These calculated values have been blurred a little, so none is exact

According to approximate HSE06, F on O's site next to a vacancy of O in α-quartz SiO2 (remark: F_O–v_O(+3) may not be converged) has a fixed-charge binding energy (q = +3) of -0.39 eV.
According to approximate HSE06, the Al_Si-B_C pair in 3C-SiC (remark: Al_Si(0) may not be converged) has a binding energy for all-neutral constituents of 1.12 eV.
According to approximate HSE06, the Sn_In-Sn_In complex in CuAu-I ordered InGaAs2 in P-4m2 (an ordered alloy) (remark: Sn_In–Sn_In(+2) can rearrange into a lower defect) has a binding energy with pair and constituents neutral of -0.59 eV.
According to approximate HSE06, a Hf_La substitution paired with Si at a La site in hexagonal La2O3 in P-3m1 (remark: Hf_La–Si_La(-2) has rearranged away from the named sites; the host may rearrange around Hf_La–Si_La(-2)) has a defect-pair binding energy for Hf_La(-1) + Si_La(-1) → Hf_La–Si_La(-2) of 1.27 eV.
At the approximate HSE06 level, Si on Y's site next to interstitial H in C-type Y2O3 shows a binding energy (positive if they attract) (between neutral defects) of 3.6 eV.
According to approximate HSE06, Sc on Mg's site next to a vacancy of Mg in rock-salt MgO has a complex binding energy with E_F at mid-gap of 1.26 eV.
At the approximate HSE06 level, substitutional Sn on the Hf sublattice beside a Nb_Hf substitution in monoclinic HfO2 shows a binding energy for E_F pinned at the host's own trapped hole's level of 0.02 eV.
At the approximate HSE06 level, Al at a site normally held by Si with substitutional Si on the N site as its nearest neighbour in beta-Si3N4 in P63/m shows a charge-conserving binding energy for Al_Si(-1) + Si_N(-1) → Al_Si–Si_N(-2) of -0.57 eV.
According to approximate HSE06, a complex of Si occupying one B site and C at a site normally held by B at nearest-neighbour separation in bulk hexagonal BN has a binding energy (positive if they attract) (Fermi level at mid-gap) of -0.91 eV.
According to approximate HSE06, an Al_Zn substitution paired with Si substituting for Zn in wurtzite ZnO has a binding energy with the Fermi level at mid-gap of -1.34 eV.
According to approximate HSE06, the first-neighbour pair formed by one F atom in place of a host O atom and C at a site normally held by O in monoclinic ZrO2 has a binding energy (Fermi level at the conduction band's bottom) of 0.66 eV.
At the approximate HSE06 level, a H_i interstitial beside phosphorus in place of one silicon atom in orthorhombic Si2N2O (remark: some electrons of P_Si–H_i(-4) may be the host's own; P_Si–H_i(-4) may not be converged; the host may rearrange around P_Si–H_i(-4); some electrons of P_Si(-3) may be the host's own) shows an energy released by the reaction P_Si(-3) + H_i(-1) → P_Si–H_i(-4) of -0.18 eV.
According to approximate HSE06, the Li_Ga substitutional defect in the first coordination shell of the Zn_Ga substitutional defect in monoclinic Ga2O3 has a reaction energy gain for Li_Ga(-1) + Zn_Ga(-1) → Li_Ga–Zn_Ga(-2) of -0.2 eV.
According to approximate HSE06, the Al_Zr-F_O complex in Hf0.5Zr0.5O2 in hafnia's polar orthorhombic form, with Hf and Zr in alternate (001) planes has a complex binding energy with E_F at the conduction band's bottom of -0.1 eV.
At the approximate HSE06 level, As on N's site next to Mn on Ga's site in wurtzite GaN in P63mc shows a binding energy of the neutral pair of 0.59 eV.
At the approximate HSE06 level, Ga on Sn's site next to Zn on Sn's site in rutile SnO2 shows a binding energy when E_F lies at the conduction band's bottom of -0.85 eV.
According to approximate HSE06, C on O's site next to Ti on Al's site in α-Al2O3 has a binding energy for all-neutral constituents of 2.13 eV.
At the approximate HSE06 level, a vacancy of O next to a vacancy of Sc in bixbyite Sc2O3 (remark: the host may rearrange around v_O–v_Sc(+2)) shows an energy released by the reaction v_O(+2) + v_Sc(0) → v_O–v_Sc(+2) of 1.31 eV.
At the approximate HSE06 level, a single La atom replacing Hf in the first coordination shell of the La_Hf substitutional defect in hafnon, HfSiO4 shows a binding energy (positive if they attract) (La_Hf(0) + La_Hf(0) → La_Hf–La_Hf(0)) of 0.32 eV.
According to approximate HSE06, the first-neighbour pair formed by Mg substituting for In and one Se atom in place of a host P atom in zinc-blende InP in F-43m has a binding energy at E_F = the conduction band's bottom of 0.94 eV.
At the approximate HSE06 level, a complex of Se at a S site and W on the Mo site in 2H-MoS2 shows an equilibrium binding energy at the conduction band's bottom of 0.07 eV.
According to approximate HSE06, the V_Ga defect and the Al-on-Ga substitution on neighbouring sites in InGaZnO4 in P2/m (an ordered alloy) (remark: Al_Ga–v_Ga can rearrange into a lower defect; v_Ga(-2) can rearrange into a lower defect; v_Ga can rearrange into a lower defect) has a charge-conserving binding energy for Al_Ga(0) + v_Ga(-2) → Al_Ga–v_Ga(-2) of 0.16 eV.
At the approximate HSE06 level, the Ga monovacancy and a single Mg atom replacing Ga side by side in zinc-blende GaP (remark: Mg_Ga–v_Ga can rearrange into a lower defect; v_Ga can rearrange into a lower defect) shows a fixed-charge binding energy for Mg_Ga(-1) + v_Ga(-3) → Mg_Ga–v_Ga(-4) of -1.12 eV.
At the approximate HSE06 level, a complex of B at a site normally held by C and O on the C sublattice at nearest-neighbour separation in C in Fd-3m shows a charge-neutral pair binding energy of 5.09 eV.